Surrogate-model predictions

According to estimated HSE06, sulfur-site carbon adjacent to the iron interstitial in 2H-MoS$_2$ in P6$_3$/mmc has a complex binding energy (neutral pair from neutral constituents, positive means attraction) of 2.56 eV.
At the surrogate HSE06 level, a magnesium vacancy defect adjacent to the beryllium interstitial in MgO shows a complex binding energy ($\mathrm{Vac_{Mg}}$′ + $\mathrm{Be_{i}}^{••}$ → ($\mathrm{Vac_{Mg}}$-$\mathrm{Be_{i}}$)$^{•}$, positive means attraction) of 3.03 eV.
According to estimated r²SCAN, $\mathrm{Vac_{W}}$-mediated $\mathrm{B_{W}}$ diffusion in W has a migration barrier of 1.85 eV.
According to ML-HSE06, zirconium-site barium adjacent to hafnium-site phosphorus in HfZrO$_4$ in Pc (ordered alloy) has a complex binding energy ($\mathrm{Ba_{Zr}}$′′ + $\mathrm{P_{Hf}}^{•}$ → ($\mathrm{Ba_{Zr}}$-$\mathrm{P_{Hf}}$)′, positive means attraction) of 1.36 eV.
At the ML-predicted HSE06 level, tin-site barium adjacent to tin-site gallium in rutile SnO$_2$ shows a complex binding energy ($\mathrm{Ba_{Sn}}^{•}$ + $\mathrm{Ga_{Sn}}^{×}$ → ($\mathrm{Ba_{Sn}}$-$\mathrm{Ga_{Sn}}$)$^{•}$, positive means attraction) of 1.43 eV.
At the ML-HSE06 level, oxygen-site gallium adjacent to the sodium interstitial in cuprite Cu$_2$O shows a complex binding energy ($\mathrm{Ga_{O}}$′ + $\mathrm{Na_{i}}^{•}$ → ($\mathrm{Ga_{O}}$-$\mathrm{Na_{i}}$)$^{×}$, positive means attraction) of 0.81 eV.
According to surrogate r²SCAN, Ta migration by the vacancy mechanism in Ag in Fm-3m (fcc, on Ag's site, paired with a vacancy of Ag) has a migration barrier of 0.7 eV.
According to surrogate HSE06, hafnium-site boron adjacent to the fluorine interstitial in monoclinic HfO$_2$ has a complex binding energy ($\mathrm{B_{Hf}}$′′ + $\mathrm{F_{i}}$′ → ($\mathrm{B_{Hf}}$-$\mathrm{F_{i}}$)′′′, positive means attraction) of 0.15 eV.
At the ML-predicted r²SCAN level, phosphorus interstitial migration in 3C-SiC (neutral charge state) shows a migration barrier of 1.6 eV.
At the ML-predicted r²SCAN level, titanium interstitial migration in wurtzite BeO (3+ charge state) shows a migration barrier of 1.92 eV.
At the surrogate HSE06 level, oxygen-site carbon adjacent to silicon-site strontium in α-quartz SiO$_2$ in P3$_2$21 (remark: shallow levels aren't counted) shows a charge-state transition level (3-/4-) referenced to the VBM of 6.8 eV.
According to estimated HSE06, silicon-site lutetium adjacent to hafnium-site yttrium in zircon-type HfSiO$_4$ has a complex binding energy (Fermi level at the conduction band minimum, positive means attraction) of -0.37 eV.